a-Si0.72Li0.16B0.12O1.7
functional: ML-r2SCAN+rVV10
remark: a learned potential made the glass
volumetric mass density: 2.22 g/cm^3

amorphous Sb43As3Se28Ta26
functional: ML-r2SCAN+rVV10
remark: a learned potential made the glass
volumetric mass density: 7.69 g/cm^3